Estimated by a model fitted to DFT

{"formula": "wurtzite GaN", "sg": "P63mc", "case": "C on N's site next to Mo on Ga's site", "xc": "surrogate HSE06", "remark": "shallow levels aren't counted", "transition level above valence band (+2/+1) [eV]": 1.48}
{"formula": "zinc-blende SiGe", "sg": "F-43m, #216", "case": "nearest-neighbor O_Ge–Sn_Ge pair, chemically ordered alloy", "xc": "ML-predicted HSE06", "remark": "shallow levels aren't counted", "transition level above valence band (+2/+1) [eV]": 0.24}
{"formula": "SiC", "sg": "P63mc", "case": "Ta migration by the interstitial mechanism, 4H, charge +1", "xc": "estimated HSE06", "migration barrier [eV]": 2.43}
{"formula": "BN", "sg": "F-43m", "case": "aluminum at the boron position paired with zinc at the boron position", "xc": "estimated HSE06", "binding energy (positive if they attract) (Al_B(0) + Zn_B(-1) → Al_B–Zn_B(-1)) [eV]": -0.29}
{"formula": "hexagonal La2O3", "sg": "P-3m1, #164", "case": "nearest-neighbor P_O–Re_La pair", "xc": "ML-HSE06", "binding energy (positive if they attract) (Fermi level at mid-gap) [eV]": 1.81}
{"formula": "sinoite (Si2N2O)", "case": "nearest-neighbor V_O–H_i pair", "xc": "estimated HSE06", "binding energy (positive if they attract) (v_O(0) + H_i(0) → v_O–H_i(0)) [eV]": 1.76}
{"formula": "rutile SnO2", "case": "nearest-neighbor Si_Sn–Na_i pair", "xc": "ML-predicted HSE06", "remark": "shallow levels aren't counted", "transition level above valence band (+2/+1) [eV]": 0.15}
{"formula": "zinc-blende ZnS", "sg": "F-43m", "case": "Te on S's site next to a vacancy of S", "xc": "ML-estimated HSE06", "remark": "shallow levels aren't counted", "transition level above valence band (+2/0) [eV]": 1.53}
{"formula": "2H-WSe2", "sg": "P6_3/mmc, #194", "case": "nearest-neighbor Si_Se–Ti_W pair", "xc": "ML-HSE06", "remark": "shallow levels aren't counted", "transition level above valence band (0/-1) [eV]": 0.38}
{"formula": "TaC", "sg": "Fm-3m, #225", "case": "diffusion of the As_C-V_C complex, rock-salt", "xc": "ML-estimated r2SCAN", "migration barrier [eV]": 4.12}
{"formula": "monoclinic HfO2", "case": "nearest-neighbor Ca_Hf–N_i pair", "xc": "ML-HSE06", "remark": "shallow levels aren't counted", "transition level above valence band (+3/+1) [eV]": 0.55}
{"formula": "periclase (MgO)", "case": "nearest-neighbor N_O–Co_i pair", "xc": "ML-HSE06", "remark": "shallow levels aren't counted", "transition level above valence band (-1/-2) [eV]": 6.42}